Mo3Ni8Al4Mn (space group #38) / ML-r²SCAN, quasi-harmonic to first order / r2SCAN-calculated average linear thermal expansivity at T = 300 K 9.8 ppm/K